Wherever a method is named below, the value is a machine-learned estimate of what it would give, not a calculation or measurement. Some random noise has been added.

With ML-estimated DFT-r2SCAN, the segregation energy (final minus initial energy as the dopant leaves the semiconductor interior for the best interface site) for a single Mo interstitial at the buried interface of FeCo2Si-covered Si(110) (remark: an idealized interface) is -2.2 eV.
As for an extra F atom between lattice sites at the buried interface of Ti3Sb-covered Si(100) (remark: an idealized interface), the interface segregation energy (lowest-energy interface site minus semiconductor bulk site) with ML-estimated DFT-r2SCAN comes out at -1.9 eV.
With exchange and correlation described by ML-estimated DFT-r2SCAN, the segregation energy (minimum dopant energy over interface sites minus its energy within the semiconductor) for interstitial Mn where Lu meets Si(110) (remark: an idealized interface) is -2.1 eV.
Applied to Co at an interstitial site at the plane of contact between HfOs and Si(110) (remark: an idealized interface), ML-estimated DFT-r2SCAN gives the minimum segregation energy (interface minus semiconductor interior, at the most favourable site) as -3.08 eV.
Turning to one Mo atom in an interstitial position at the junction of La5Si3 (relaxed from COD 1531377) and Si(100) (remark: an idealized interface), the ML-estimated DFT-r2SCAN segregation energy (energy change on moving the dopant from inside the semiconductor to its most stable interface site) amounts to -1.6 eV.
The value we adopt for the ML-estimated DFT-r2SCAN segregation energy (negative when the best interface site is more stable than a site inside the semiconductor) of Se substituting for Ge at the junction of CaSi (CrB type) and Ge(100) (remark: an idealized interface) is -4.6 eV.
